Estimated by a model fitted to DFT

crystal, method, remark, result
La (111) deposited on LiYF4 (101) (scheelite structure), ML-r2SCAN+rVV10, this method failed a lab check: a work of adhesion's change between two substrates, work of interfacial separation per unit area 0.68 J/m2
IrSi (011) (Pnma) with a Cu (111) (Fm-3m) overlayer, ML-r2SCAN+rVV10, -, interface separation energy 3.17 J/m2
P6/mmm NbAu2(10-10) on P3121 Se(10-10), ML-r2SCAN+rVV10, this method failed a lab check: work of separation, interface separation energy 3.08 J/m2
Pm-3m YMg(110) on F-43m BAs(110), ML-r2SCAN+rVV10, this method failed a lab check: work of separation, interface separation energy 2.49 J/m2